Output of a DFT surrogate (not first-principles results)

ML-r2SCAN+rVV10 with HSE06 band edges predicts that P63/mmc Tc(10-11) on I41/amd NbBO4(100) (remark: this method failed a lab check) has a Schottky barrier height for electrons of 0.64 eV.
ML-r2SCAN meta-GGA predicts that the (001) surface of YCu8Ga4 [I4/mmm] has a surface energy per unit area of 1.37 J/m2.
ML-r2SCAN meta-GGA gives the (112) surface of ScHf2Ge4 [I4/mmm] a work function of 4.22 eV.
ML-HSE06 hybrid DFT predicts that MgSiO3 [P-1, triclinic] has a high-frequency dielectric constant of 2.57.